Please note that all values here are machine-learned estimates of the indicated method's results, not actual calculations or measurements. Some random noise has been added.

For Nb(110) deposited over a sheet density of 1.3e15 chlorine atoms per cm² on anti-CdI2-structured Ta$_{2}$C(0001) (remark: not checked against measurements), the relaxed separation energy per unit area expected from estimated r2SCAN meta-GGA is 1.8 J m-2.
For a layer of RuAl(110) on a substrate of Y-ended aluminium diboride-structured YB$_{2}$(11$\bar{2}$1) with 8.4e14 nitrogen atoms per square centimetre sandwiched between them (remark: not checked against measurements), the relaxed separation work (lower of the values for leaving the impurity on the film or on the substrate) at the estimated r2SCAN meta-GGA level of theory is 1.4 J m-2.
In the case of Tl(0001) on Zr-ended 211 MAX-structured Zr$_{2}$SnC(0001) with aluminum at 13.1 atoms per nm² between them (remark: not checked against measurements), the interfacial work of separation from estimated r2SCAN meta-GGA is 1.1 J m-2.
With exchange and correlation described by estimated r2SCAN meta-GGA, the relaxed adhesion energy (work per area to split the interface, minimized over which surface keeps the impurity) for Ru(0001) deposited over 7.9 atoms/nm² of sulfur on fluorite-structured CaF$_{2}$(111) (remark: not checked against measurements) is 0.10 J m-2.
For Bi(0001)/zircon-structured ZrSiO$_{4}$(101) with 3/4 ML of carbon between film and substrate (remark: not checked against measurements), the estimated r2SCAN meta-GGA relaxed separation work is about 0.4 J m-2.
For a film of In(101) on sinoite-structured Si$_{2}$N$_{2}$O(010) with 0.56 ML of carbon at the interface (remark: not checked against measurements), the interfacial work of separation at the estimated r2SCAN meta-GGA level of theory is 0.1 J m-2.
Q: What is the estimated r2SCAN meta-GGA work of separation (relaxed, with the impurity staying on whichever surface gives the lower energy) for the Sn(100)/TiSi$_{2}$(010) (C49 type) interface after the addition of a sheet density of 8.0e14 carbon atoms per cm² (remark: not checked against measurements)? A: about 0.81 J m-2.
For Bi(0001) on HfO$_{2}$(110) (polar orthorhombic hafnia type) with manganese impurities at 1.4e15 cm⁻² where the two meet (remark: not checked against measurements), estimated r2SCAN meta-GGA gives the relaxed adhesion energy (work per area to split the interface, minimized over which surface keeps the impurity) as 1.4 J m-2.
For Pt(001) on rock salt-structured MgO(110) with 6.0e14 carbon atoms per square centimetre where the two meet (remark: this method failed a lab check: a work of adhesion's change between two substrates), the film-substrate work of separation (including relaxation, with the impurity remaining on the surface where it is more stable) at the estimated r²SCAN+rVV10 level of theory is about 2.1 J m-2.
The estimated r2SCAN meta-GGA number for the work of separation of Fe(110) deposited over sulfur impurities at 8.8e14 cm⁻² on Pt-ended delafossite-structured PtCoO$_{2}$(0001) (remark: not checked against measurements) is 2.6 J m-2.
We report the estimated r²SCAN+rVV10 relaxed interfacial work of separation for the Ag(001)-on-Sr-ended orthorhombic perovskite-structured SrHfO$_{3}$(010) interface carrying zirconium at a coverage of 0.89 ML (remark: this method failed a lab check: a work of adhesion's change between two substrates) as 2.5 J m-2.
